Estimated by a model fitted to DFT

Task: estimate the ML-estimated r2SCAN+rVV10 result for P42/mnm MgH2 (110) deposited on F-43m ZnTe (110).
Answer: work of separation per unit area 0.7 J/m²

Q: What does ML-estimated r2SCAN+rVV10 give for W(110) on Si-ended RuSi(111) (caesium chloride structure) (remark: this method has passed no lab check, and failed one on pairs that react)?
A: The interface separation energy is 4.4 J/m².

Task: estimate the ML-estimated r2SCAN+rVV10 result for Im-3m K (110) deposited on P6/mmm ThIr5 (10-10).
Answer: work of separation per unit area 1.7 J/m²

Q: What does ML-estimated r2SCAN+rVV10 give for Fm-3m AcH2 (111) deposited on Pa-3 PdAs2 (111)?
A: The work of separation per unit area is 2.7 J/m².

Task: estimate the ML-estimated r2SCAN+rVV10 result for P6/mmm SrPd5 (0001) deposited on P63mc BeO (0001)A (remark: this method failed a lab check: work of separation).
Answer: work of separation per unit area 1.5 J/m²

Q: What does ML-estimated r2SCAN+rVV10 give for Fm-3m Au(100) on P6/mmm LaGa2(10-11)?
A: The work of separation per unit area is 2.6 J/m².

Task: estimate the ML-estimated r2SCAN+rVV10 result for Fm-3m ZrB12 (100) deposited on Fd-3m Bi2Ir2O7 (100).
Answer: work of separation per unit area 2.7 J/m²

Task: estimate the ML-estimated r2SCAN+rVV10 result for Pbcn V2C (110) deposited on Pnnm PtGe2 (110).
Answer: work of separation per unit area 4.3 J/m²

Q: What does ML-estimated r2SCAN+rVV10 give for Im-3m Fe(100) on Pm-3n W(110)?
A: The work of separation per unit area is 5.1 J/m².

Q: What does ML-estimated r2SCAN+rVV10 give for Fm-3m Cu (110) deposited on Pm-3m FeNi3 (100)?
A: The work of separation per unit area is 4 J/m².

Task: estimate the ML-estimated r2SCAN+rVV10 result for I-42d CdSnAs2(110) on F-43m TiNiSn(110).
Answer: work of separation per unit area 2.4 J/m²

Task: estimate the ML-estimated r2SCAN+rVV10 result for Fm-3m La(100) on I-42d SiO2(100) (remark: this method failed a lab check: work of separation).
Answer: work of separation per unit area 2.9 J/m²

Task: estimate the ML-estimated r2SCAN+rVV10 result for P42/mnm TiO2 (100) deposited on P-3m1 BaMg2As2 (10-11).
Answer: work of separation per unit area 0.7 J/m²

Task: estimate the ML-estimated r2SCAN+rVV10 result for P-421c Pd4S (100) deposited on Cm AlGa3N4 (010) [wurtzite (11-20)] (remark: this method failed a lab check: work of separation).
Answer: work of separation per unit area 2.5 J/m²

Task: estimate the ML-estimated r2SCAN+rVV10 result for P4/nmm Ta2Se (001) deposited on Fm-3m ScB12 (100).
Answer: work of separation per unit area 0.6 J/m²

Q: What does ML-estimated r2SCAN+rVV10 give for NiAl (110) bonded to Y2O3 (110) (bixbyite structure) (remark: this method failed a lab check: a work of adhesion's change between two substrates)?
A: The interface separation energy is 1.3 J/m².